Properties predicted by machine learning for possibly hypothetical materials.

AuSc2Si (space group Pm) was studied in ML-r²SCAN, where its formation energy equals -0.81 eV atom⁻¹.